Machine-learned estimates follow: all values approximate what the named method would give, and none is a calculation or measurement. Some random noise has been added.

The value we adopt for the ML-HSE06 cluster binding energy (isolated neutral vacancy and dopants minus the neutral cluster) of a vacancy decorated with two Zn and two In on adjacent substitutional sites in germanium is 4.1 eV.
[ML-HSE06] The binding energy (drop in energy from two distant neutral defects to one neutral pair) for Ba on the Ge sublattice adjacent to an interstitial Hf atom in Ge is 2.97 eV.
We consider a monovacancy with two Ga substituted in its first shell in Si with one Mn atom in an interstitial position attached, for which the ML-HSE06 neutral-interstitial binding energy is 2.16 eV.
The table lists the ML-HSE06 neutral-state binding energy for substitutional W on the Si site immediately neighbouring Li substituting for Si in silicon as 2.02 eV.
The value we adopt for the ML-HSE06 neutral complex binding energy of a single Te atom replacing Ge and one Ta atom in an interstitial position on neighbouring sites in Ge (Fd-3m) is 1.2 eV.
The ML-HSE06 data give the incremental binding energy (separate cluster and interstitial minus the combined complex, all neutral) for Si containing a single Sc interstitial attached to the vacancy-centred Al4V cluster as 1.14 eV.
Modelling a pair of adjacent defects in Si comprising substitutional Ba and one Ru atom in an interstitial position with ML-HSE06, one finds that the complex binding energy (sum of the two neutral formation energies minus that of the neutral pair) is 2.56 eV.
The ML-HSE06 result for the attachment energy (one extra neutral interstitial joining a neutral cluster, positive if bound) of germanium containing interstitial N attached to a single Sb3V defect is 1.61 eV.
The ML-HSE06 result for the cluster binding energy (isolated neutral vacancy and dopants minus the neutral cluster) of a dopant-vacancy complex of composition B2GaV in germanium is about 0.8 eV.
With exchange and correlation described by ML-HSE06, the association energy (energy released on pairing, with all species neutral) for F on the Ge sublattice and the Br_Ge substitutional defect on neighbouring sites in SiGe is 2.6 eV.
[ML-HSE06] The binding energy of the added interstitial for the dopant-decorated vacancy N3V in Si with a single Ni interstitial attached (remark: all defects neutral) is 1.82 eV.
As for the Mg2V cluster in germanium (remark: all defects neutral), the total binding energy with ML-HSE06 comes out at about 2.99 eV.
